Machine-learning estimates, not calculations

I41md TaAs(103) on Fm-3m Co(100); estimated r²SCAN+rVV10; ideal work of separation (W_sep): 2.91 J/m^2
F-43m Li2AgSb(100) on Pn-3m SiC2N4(100); estimated r²SCAN+rVV10; ideal work of separation (W_sep): 1.61 J/m^2